Approximate values: calculated results with some random noise added.

For migration of the Pd_Au–V_Au pair in fcc Au, the approximate r2SCAN vacancy formation energy (VFE) is 0.22 eV.
Based on approximate r2SCAN, the vacancy formation energy (VFE) for migration of the Ti_Nb–V_Nb pair in bcc Nb is estimated at 2.86 eV.
Entry for migration of the Pt_Nb–V_Nb pair in bcc Nb: approximate r2SCAN vacancy formation energy (VFE) = 3.31 eV.
For the vacancy formation energy (VFE) of migration of the Sn_Mo–V_Mo pair in bcc Mo, approximate r2SCAN yields 3.26 eV.
In approximate r2SCAN, the vacancy formation energy (VFE) associated with migration of the In_W–V_W pair in bcc W is about 3.61 eV.
Here the vacancy formation energy (VFE) for migration of the Sn_Ni–V_Ni pair in fcc Ni is given by approximate r2SCAN as 1.42 eV.
Approximate r2SCAN puts the vacancy formation energy (VFE) for migration of the Mn_Al–V_Al pair in fcc Al at about 0.9 eV.
The approximate r2SCAN vacancy formation energy (VFE) for migration of the Pt_Mo–V_Mo pair in bcc Mo is about 3.16 eV.
The entry for migration of the Ta_Ir–V_Ir pair in fcc Ir records the approximate r2SCAN vacancy formation energy (VFE) as about 1.76 eV.
We report the approximate r2SCAN vacancy formation energy (VFE) for migration of the Ti_Rh–V_Rh pair in fcc Rh as about 2.2 eV.
Based on approximate r2SCAN, the vacancy formation energy (VFE) for migration of the Al_W–V_W pair in bcc W is estimated at 3.59 eV.
The predicted vacancy formation energy (VFE) for migration of the Nb_W–V_W pair in bcc W, using approximate r2SCAN, is about 3.61 eV.
In the case of migration of the Cr_Ti–V_Ti pair in hcp Ti, the vacancy formation energy (VFE) from approximate r2SCAN is about 2.0 eV.
Note that the approximate r2SCAN vacancy formation energy (VFE) for migration of the Ni_Ti–V_Ti pair in hcp Ti is 2.46 eV.
The approximate r2SCAN number for the vacancy formation energy (VFE) of migration of the Ru_Au–V_Au pair in fcc Au is 0.67 eV.
Within the approximate r2SCAN approximation, the vacancy formation energy (VFE) for Cu migration by the vacancy mechanism in Ti (P63/mmc, hcp, on Ti's site, paired with a vacancy of Ti) takes the value about 2.53 eV.
For a system consisting of migration of the Mo_Au–V_Au pair in fcc Au, the approximate r2SCAN vacancy formation energy (VFE) is about 0.15 eV.
